Values estimated by a neural network for materials that may not exist (not simulated directly).

orthorhombic Rb2OsBr2Cl4 [Fmmm]
functional: ML-r2SCAN+rVV10
theoretical density: 4.37 g/cm3

monoclinic GaSeI7 [Pc]
functional: ML-HSEsol
theoretical density: 4.53 g/cm3

tetragonal BaNiO2 (barium nickel oxide) [I-42d]
functional: ML-r2SCAN+U
theoretical density: 5.96 g/cm3

tetragonal RbBaPtI5 (rubidium barium platinum iodide) [I4/mmm]
functional: ML-r2SCAN+rVV10
theoretical density: 5.06 g/cm3